Values estimated by a neural network for known or invented materials (not calculations)

ML-r²SCAN+rVV10 with HSE06 band edges predicts that a trinickel phosphide (100)/BaCu2Se2(100) stack (remark: this method failed a lab check) has an electron barrier of 1.02 eV.
ML-r²SCAN+rVV10 with HSE06 band edges predicts that a bismuth(01-15)/NaTmS2(0001) stack (remark: this method failed a lab check; 4f levels left out) has an electron barrier of 2.52 eV.
ML-r²SCAN+rVV10 with HSE06 band edges predicts that a SmRh(110)/cubic germanium telluride (110) stack (remark: this method failed a lab check; 4f levels left out) has an electron barrier of 0.35 eV.
ML-r²SCAN+rVV10 with HSE06 band edges predicts that a Ti5Si4(001)/barium molybdate (101) stack, coincidence cell 3 (remark: this method failed a lab check) has an electron barrier of 0.51 eV.